None of the values below was calculated or measured; each is a machine-learned estimate of what the named method would yield. Some random noise has been added.

The ML-predicted HSE06 number for the interstitial binding energy (relative to the existing neutral cluster and a distant neutral interstitial, positive if bound) of the defect in Ge (Fd-3m) made by adding Co at an interstitial site to a vacant site bordered by one C in substitutional positions is 4.2 eV.
The entry for a vacancy whose nearest neighbours include three Zn and one Be in Si (Fd-3m) records the ML-predicted HSE06 total association energy (energy released when the vacancy and all dopants come together, all species neutral) as 6.79 eV.
For the binding energy (neutral pair relative to its separate neutral parts, positive if bound) of the Pd_Ge substitutional defect with Zn at an interstitial site as its nearest neighbour in SiGe, ordered as zinc blende (the real alloy is random), ML-predicted HSE06 yields 1.8 eV.
Method: ML-predicted HSE06; property: binding energy of the added interstitial; structure: the Cr_i defect trapped by a cluster of four Si substituted next to a vacancy in germanium (remark: all defects neutral); value: 3.6 eV.
For SiGe, ordered as zinc blende (the real alloy is random) containing Pt on the Si sublattice and the Li_Ge substitutional defect as nearest neighbours, the neutral-pair binding energy at the ML-predicted HSE06 level of theory is 2.9 eV.
The ML-predicted HSE06 data give the stepwise interstitial binding energy for one O atom in an interstitial position bound to a vacant site bordered by one Te in substitutional positions in silicon (remark: all defects neutral) as 2.2 eV.
The ML-predicted HSE06 binding energy (neutral pair relative to its separate neutral parts, positive if bound) for H at a site normally held by Ge directly beside one Sc atom in an interstitial position in SiGe, ordered as zinc blende (the real alloy is random) is 2.8 eV.
Our ML-predicted HSE06 estimate of the total association energy (energy released when the vacancy and all dopants come together, all species neutral) for the vacancy-centred SeB2V cluster in Ge is 2.3 eV.
Checked the ML-predicted HSE06 pairing energy (isolated neutral defects minus neutral pair, positive if bound) for the nearest-neighbour pair of substitutional La and substitutional Cd in Ge (Fd-3m) and got about 1.4 eV.
The ML-predicted HSE06 result for the binding energy of the 1NN complex of Ag substituting for Si with a single W interstitial in Si (Fd-3m) (remark: all defects neutral) is 1.7 eV.
The pair binding energy (energy of the isolated neutral defects minus that of the neutral pair) for the Ti_Ge substitutional defect next to the Co interstitial in Ge, according to ML-predicted HSE06, is 1.28 eV.
With the ML-predicted HSE06 functional, the binding energy (neutral pair relative to its separate neutral parts, positive if bound) for O substituting for Ge next to the Au-on-Si substitution in SiGe, ordered as zinc blende (the real alloy is random) works out to 1.84 eV.
For SiGe with the Y_Ge substitutional defect sitting right next to the B_Ge substitutional defect, ML-predicted HSE06 gives the pair stabilization energy (energy saved by combining two neutral defects into a neutral complex) as 1.38 eV.
